Surrogate-model predictions

R-3m KDyS2(0001) on I4/mmm Ba2ZnN2(101) / ML-r2SCAN+rVV10 / interfacial work of separation 0.99 J/m^2
Pm-3m BaMoO3(100) on Fd-3m Ti2C(110) / ML-r2SCAN+rVV10 / interfacial work of separation 3.8 J/m^2
F-43m InP(111)A on P63/mmc MnTe(0001) / ML-r2SCAN+rVV10 / interfacial work of separation 1.28 J/m^2
NbAs₂(001) deposited on rhombohedral Al₂O₃(01-12) / ML-r2SCAN+rVV10 (remark: this method failed a lab check: work of separation) / interfacial work of separation 1.82 J/m^2
FePd(101) deposited on cubic CdS(111)A / ML-r2SCAN+rVV10 (remark: this method failed a lab check: work of separation) / interfacial work of separation 1.51 J/m^2
β-Co(100) deposited on Pr₂O₂S(0001) / ML-r2SCAN+rVV10 (remark: this method failed a lab check: work of separation) / interfacial work of separation 1.48 J/m^2
Pnma Co2Si(001) on Pmn21 Te2SO7(110) / ML-r2SCAN+rVV10 (remark: this method failed a lab check: work of separation) / interfacial work of separation 1.4 J/m^2
Y₃Ge₅(001) deposited on cubic CdS(110) / ML-r2SCAN+rVV10 (remark: this method failed a lab check: work of separation) / interfacial work of separation 0.75 J/m^2
Fm-3m TiC(100) on Fm-3m LaS(100) / ML-r2SCAN+rVV10 / interfacial work of separation 1.5 J/m^2
PdCoO₂(01-12) deposited on Hf₂S(10-12) / ML-r2SCAN+rVV10 / interfacial work of separation 3.87 J/m^2
YSi(111) deposited on Cu₃TaS₄(110) / ML-r2SCAN+rVV10 (remark: this method failed a lab check: work of separation) / interfacial work of separation 1.27 J/m^2
P6/mmm YCo5(0001) on Pmc21 AlInN2(110) [wurtzite (10-10)] / ML-r2SCAN+rVV10 (remark: this method failed a lab check: work of separation) / interfacial work of separation 2.38 J/m^2
Fe(110) on top of anatase-type TiO₂(001) / ML-r2SCAN+rVV10 (remark: this method failed a lab check: a work of adhesion's change between two substrates) / interfacial work of separation 1.93 J/m^2
TaSb₂(001) deposited on Bi₂MoO₆(110) / ML-r2SCAN+rVV10 (remark: this method failed a lab check: work of separation) / interfacial work of separation 1.91 J/m^2
CuAu₃(110) deposited on SrTiO₃(100) / ML-r2SCAN+rVV10 (remark: this method failed a lab check: work of separation) / interfacial work of separation 1.24 J/m^2
Li(110) deposited on AlF₃(10-14) / ML-r2SCAN+rVV10 (remark: this method failed a lab check: work of separation) / interfacial work of separation 1.25 J/m^2
P63/mmc Ru(10-10) on Pm-3m TiTc(110) / ML-r2SCAN+rVV10 / interfacial work of separation 5.69 J/m^2
P4/mmm CuAu(101) on Pnma TiSi(210) / ML-r2SCAN+rVV10 / interfacial work of separation 2.6 J/m^2
Nb(100) deposited on PbClF(001) / ML-r2SCAN+rVV10 (remark: this method failed a lab check: work of separation) / interfacial work of separation 1.36 J/m^2
PbTi₃O₇(100) deposited on CaF₂(110) / ML-r2SCAN+rVV10 / interfacial work of separation 1.06 J/m^2
FeAs₂(010) deposited on Ba₅Nb₄O₁₅(0001) / ML-r2SCAN+rVV10 / interfacial work of separation 0.37 J/m^2
Al₃Sc(111) on top of SnO₂(110) / ML-r2SCAN+rVV10 (remark: this method failed a lab check: a work of adhesion's change between two substrates) / interfacial work of separation 2.24 J/m^2
NbAs₂(001) deposited on TaB(001) / ML-r2SCAN+rVV10 / interfacial work of separation 3.73 J/m^2
Ru(0001) on BN(110) (zinc blende structure) / ML-r2SCAN+rVV10 (remark: this method failed its lab check) / interfacial work of separation 2.07 J/m^2